tetragonal Sc3Fe2CoO9 [I-4, tetragonal] was studied in ML-r2SCAN+U, where its bulk elastic modulus equals 192 GPa.